Approximate values: calculated results with some random noise added.

The metastable transition level above valence band (0/-1) for Be on In's site next to Cd on In's site in zinc-blende InP (F-43m) (remark: the host may rearrange around Be_In–Cd_In(0)), according to approximate DFT-HSE06, is 0.73 eV.
The approximate DFT-r2SCAN functional places the metastable transition level above valence band (+1/0) for Sn on Si's site next to interstitial H in diamond cubic Si (Fd-3m) at about 0.3 eV.
Note that the approximate DFT-HSE06 metastable transition level above valence band (+1/0) for Ge_{La} in A-type lanthanum oxide is 4.06 eV.
Property: metastable transition level above valence band (-2/-3); system: a Mg_{Hf}-Sr_{Hf} pair in monoclinic hafnium oxide (P2₁/c, No. 14) (remark: the host may rearrange around Mg_Hf–Sr_Hf(-2)); approximate DFT-r2SCAN value: 1.18 eV.
For the metastable transition level above valence band (-1/-2) of a Ga_{Al}-Oᵢ pair in alpha-alumina (R-3c, No. 167), approximate DFT-r2SCAN yields 3.47 eV.
